ruthenium containing dissolved iodine at 550 kelvin; ML-r2SCAN; ΔG_seg (bulk → GB) -1.4 eV
Cu [Fm-3m], Sr at infinite dilution; ML-r2SCAN; enthalpy of dissolution of the solute from its elemental form 3.0 eV
(001) YFe24Sc7N32 surface [P1]; ML-r2SCAN; surface energy per unit area 1.5 J/m²
I4/mmm XeF2(101) on Fd-3m Y2Ti2O7(110); ML-r2SCAN+rVV10 with HSE06 band edges; hole barrier from XeF2 into Y2Ti2O7 -1.0 eV
a-La20.7Zr19.1O42.1N18.1; ML-r2SCAN+rVV10 (remark: a learned potential made the glass); formation energy E_f -3.0 eV per atom
amorphous Si35Al24P21Ni20 oxide; ML-r2SCAN with HSE06's shift (remark: a learned potential made the glass; this method failed a lab check); estimated optical gap E_opt from Tauc extrapolation 5.4 eV
(111) Cd4TeSe3 surface [P-43m]; ML-r2SCAN; surface energy per unit area 0.5 J/m²
(11-1) C11H11BrN2O2S surface [P-1]; ML-r2SCAN+rVV10; ionization energy 5.6 eV